Calculated results with some random noise added

With approximate HSE06, we obtain for a P atom occupying a N site beside As substituting for N in wurtzite GaN an association energy for As_N(+1) + P_N(+1) → As_N–P_N(+2) of 1.68 eV. Calculations on the N_O-Sr_Hf complex in polar orthorhombic HfO2 with approximate HSE06 yield a binding energy (positive if they attract) (N_O(-1) + Sr_Hf(-2) → N_O–Sr_Hf(-3)) of -0.78 eV. With approximate HSE06, we obtain for a single Mg atom replacing Si as a nearest neighbour of Mg on the Si sublattice in 4H-SiC (space group P63mc) (remark: Mg_Si–Mg_Si can rearrange into a lower defect) a neutral complex dissociation energy of 0.12 eV. With approximate HSE06, we obtain for B on the Si site paired with O replacing a N atom in β-Si3N4 a thermodynamic 0/-2 level above the valence band of 5.22 eV. Calculations on the Sb_Si-Si_i complex in silicon with approximate HSE06 (remark: the host may rearrange around Sb_Si–Si_i(-1)) yield a transition level above valence band (0/-1) of 0.95 eV. With approximate HSE06, we obtain for a nearest-neighbor pair of Zr at a Ga site and Zn substituting for Ga in β-Ga2O3 a binding energy (attraction positive) for Zn_Ga(-1) + Zr_Ga(+1) → Zn_Ga–Zr_Ga(0) of 0.37 eV. With approximate HSE06, we obtain for the nearest-neighbour pair of the O monovacancy and a single Cl atom replacing O in monoclinic ZrO2 a defect-pair binding energy for Cl_O(+1) + v_O(0) → Cl_O–v_O(+1) of -0.08 eV. With approximate HSE06, we obtain for a nearest-neighbor pair of a V_N vacancy and Ca at an Al site in wurtzite AlN a transition level below conduction band (-1/-2) of 0.02 eV. Calculations on F migration by the vacancy mechanism in Al2O3 (space group C2/m) (θ-phase, on O's site, paired with a vacancy of O, charge +3) with approximate r2SCAN (remark: The guest and the vacancy have formal charges of one sign, so they may repel, and be kept together only by the definition) yield an energy barrier for diffusion (excluding formation) (along [0 1 0]) of 2.28 eV.